Estimates only: a machine-learned model predicted what each named method would give, and no value below is a calculation or measurement. Some random noise has been added.

Within the ML-r2SCAN meta-GGA approximation, the relaxed separation energy per unit area for Ag(001) on Sc2O3(110) with chlorine at an areal density of 5.1 nm^-2 between them (remark: not checked against measurements) takes the value about 0.3 J/m².
Turning to TiAl(101) bonded to tetragonal zirconia-structured HfO2(001) with 6.5e14 carbon atoms per square centimetre in between (remark: this method failed a lab check: a work of adhesion's change between two substrates), the ML-r2SCAN+rVV10 relaxed film-substrate work of separation amounts to 2.2 J/m².
When a defect pair in 1L WSe2 with an extra carbon atom on the monolayer next to an extra scandium atom on the monolayer is treated with ML-HSE06 hybrid DFT, the neutral binding energy (referenced to the two isolated neutral defects, positive if pairing is favoured) is 3.5 eV.
If you need the pair binding energy for neutral pair from neutral constituents (positive if bound) for a Zn_Ge-Ba_Ge pair in diamond-cubic Ge (Fd-3m), ML-HSE06 hybrid DFT gives about 1.56 eV.
For a system consisting of Mo2C(111) covered first with a sheet density of 5.1e14 carbon atoms per cm² and then with Nb(110) (remark: not checked against measurements), the ML-r2SCAN meta-GGA work of separation (relaxed, with the impurity staying on whichever surface gives the lower energy) is 3.9 J/m².
Next is a single hafnium interstitial at the plane of contact between Nb3Ga2 and Si(110) (remark: an idealized interface), where ML-r2SCAN meta-GGA puts the interfacial segregation energy at about -3.8 eV.
For a Pt–Ti defect pair (Pt_i–Ti_Ga) in zinc-blende gallium arsenide, the ML-HSE06 hybrid DFT binding energy (positive if they attract) (between neutral defects) is about 1.6 eV.
We report the ML-r2SCAN meta-GGA segregation energy (final minus initial energy as the dopant leaves the semiconductor interior for the best interface site) for one gold atom in an interstitial position at the interface that Si(110) forms with PtAl2 (remark: an idealized interface) as about -2.5 eV.
Question: For lithium substituting for W and an extra tantalum atom on the monolayer on neighbouring sites in 1L WSe2, what is the complex binding energy (sum of the two neutral formation energies minus that of the neutral pair) in ML-HSE06 hybrid DFT? Answer: about 4.99 eV.
If you need the best-site segregation energy (interface minus semiconductor interior) for interstitial iron at the interface between Tl and Ge(110) (remark: an idealized interface), ML-r2SCAN meta-GGA gives -1.37 eV.
Here the stepwise interstitial binding energy for the B_i defect trapped by a single C4V defect in diamond-cubic Ge (Fd-3m) (remark: all defects neutral) is given by ML-HSE06 hybrid DFT as 3.7 eV.
The ML-r2SCAN meta-GGA functional places the dopant segregation energy (positive if the dopant prefers the semiconductor interior to every interface site) for interstitial lithium at the junction of Pt (fcc) and Ge(100) (remark: an idealized interface) at about -1.41 eV.
The predicted binding energy (positive if they attract) (between neutral defects) for an interstitial Pd atom complexed with substitutional Ta on the Zn site (Pd_i–Ta_Zn) in ZnTe, using ML-HSE06 hybrid DFT, is 1.40 eV.
In the case of a substitutional gallium atom at the interface of TiB (relaxed from COD 9008946) on Si(110) (remark: an idealized interface), the energy of segregation (dopant at the optimal interface site minus dopant in the semiconductor) from ML-r2SCAN meta-GGA is -1.5 eV.
ML-r2SCAN meta-GGA interface segregation energy (referenced to the dopant inside the semiconductor, negative if the best interface site attracts it) for interstitial vanadium at an interface site in the Mo3Ge/SiGe(110) stack (remark: an idealized interface): about -2.6 eV.
The ML-HSE06 hybrid DFT functional places the binding energy (positive if they attract) (between neutral defects) for C on O's site next to Ta on In's site in bixbyite In2O3 (Ia-3) at 1.5 eV.
